Surrogate-model predictions for materials that may not exist:

With ML-r²SCAN, we obtain for La2Sc4Mn10AlAg2 in P2/c a volume-specific absorption cross-section σ_abs/V of a small sphere in H₂O (400–700 nm) of 18.4 μm²/μm³.
Calculations on LaPAl3 in I4mm with ML-r²SCAN yield a volume-specific absorption cross-section σ_abs/V of a small sphere in H₂O (400–700 nm) of 13.0 μm²/μm³.
With ML-r²SCAN, we obtain for La3ScGa8 in R3m a volume-specific absorption cross-section σ_abs/V of a small sphere in H₂O (400–700 nm) of 12.0 μm²/μm³.
Calculations on Y2Ga2Al in P-3m1 with ML-r²SCAN yield a volume-specific absorption cross-section σ_abs/V of a small sphere in H₂O (400–700 nm) of 14.2 μm²/μm³.